Neural-network predictions for known or invented materials (not simulated directly):

Calculations on TiNbRhCo (I-4m2) with ML-DFT (r2SCAN) yield a plasma frequency of 4.04 eV.
With ML-DFT (r2SCAN), we obtain for Sc₃Zr₃In₂ (R-3m) a plasma frequency of 2.30 eV.
Calculations on Ca₄Sc₃In₂PdAu₂ (Amm2) with ML-DFT (r2SCAN) yield a plasma frequency of 2.56 eV.
Calculations on Ti₄NbCoPtW₆ (Cmc2₁) with ML-DFT (r2SCAN) yield a plasma frequency of 3.20 eV.
Calculations on Sr₄La₃Mg₁₉In₁₈ (I4/m) with ML-DFT (r2SCAN) yield a plasma frequency of 2.59 eV.
Calculations on MgNi₆Ga (P-6m2) with ML-DFT (r2SCAN) yield a plasma frequency of 3.72 eV.
With ML-DFT (r2SCAN), we obtain for Ca₆ZrZn₃CuAu₃ (P4₂/n) a plasma frequency of 2.72 eV.
With ML-DFT (r2SCAN), we obtain for Hf₅Pd₆In (P2/m) a plasma frequency of 3.10 eV.
Calculations on In16GaSn2Bi5 (P21/c) with ML-r2SCAN+rVV10 yield a plasma frequency of 4.27 eV.
With ML-DFT (r2SCAN), we obtain for Ce3PrGa12Ir4 (I4mm) a plasma frequency of 2.20 eV.
Calculations on Sr₂Pd₂In₃ (C2/m) with ML-DFT (r2SCAN) yield a plasma energy in r2SCAN of 4.05 eV.
With ML-DFT (r2SCAN), we obtain for Ir2PdPtGe2 (P4mm) a plasma frequency of 4.47 eV.